Estimated by a model fitted to DFT

Si2N2O in Cmc21, In on Si's site next to interstitial H by ML-hybrid DFT (HSE06) (remark: shallow levels aren't counted) -> transition level below conduction band (0/-2) 1.88 eV